Machine-learning estimates:

- Pu2ScNa3S6 [C2/m]: ML-r2SCAN E_form -1.96 eV atom⁻¹
- AlY3Te6 [Cmc21]: ML-r2SCAN E_form -1.37 eV atom⁻¹
- Hf5HgCu24O36 [P-1]: ML-r²SCAN0 E_form -1.41 eV atom⁻¹
- Pd3Sc7H5 [P63mc]: ML-r2SCAN E_form -0.69 eV atom⁻¹
- Be8Ag5RbO11 [P-1]: ML-r2SCAN E_form -1.98 eV atom⁻¹
- Mg2Ra3Li2As8N12 [Cm]: ML-r2SCAN E_form -0.46 eV atom⁻¹
- CoNb4S8 [P63/mmc]: ML-r2SCAN E_form -1.21 eV atom⁻¹
- Al2Ba2SiO7 [P21]: ML-r2SCAN E_form -3.30 eV atom⁻¹
- Nb6LuRbCl18 [P-31c]: ML-r2SCAN E_form -1.82 eV atom⁻¹
- Rh2P5O16 [P2/c]: ML-r²SCAN+U E_form -1.97 eV atom⁻¹
- Zr3AlAs [Cmcm]: ML-r2SCAN E_form -0.86 eV atom⁻¹
- RuPtK2O6 [I4/mmm]: ML-r2SCAN E_form -1.15 eV atom⁻¹